Formula	Space group	System	Functional	Remark	Result
SrSnP₆ (strontium tin phosphide)	C2/m	-	ML-r²SCAN	-	modulus of rigidity 21.2 GPa
orthorhombic HfSi (001) with a tetragonal ZrO₂ (101) overlayer, fit 4	-	-	ML-r²SCAN+rVV10	this method failed a lab check	work of separation W_sep 1.75 J/m²
orthorhombic Si₂CN₄ (100) with a tetragonal IrO₂ (101) overlayer	-	-	ML-r²SCAN+rVV10 with HSE06 band edges	this method failed a lab check	electron Schottky barrier 4.02 eV
AgYTe₂ (silver yttrium telluride)	R3̄m	neutral silver vacancy (VAg), Ag-rich	ML-r²SCAN+rVV10	-	defect formation energy 0.02 eV
K3AlF6	Pn-3	-	ML-r²SCAN	-	hole effective mass m_h* 27.7 m_e
LiAgIn₂Se₄ (lithium silver indium selenide)	I4̄	-	ML-HSE	-	estimated electronic band gap 1.71 eV
tetragonal MgSb₂O₆ (001) with a cubic Au (111) overlayer, fit 3	-	-	ML-r²SCAN+rVV10	this method failed a lab check	work of separation W_sep 1.31 J/m²
MnAlBr₅ (manganese aluminum bromide)	C2/c	-	ML-HSE	-	estimated electronic band gap 4.54 eV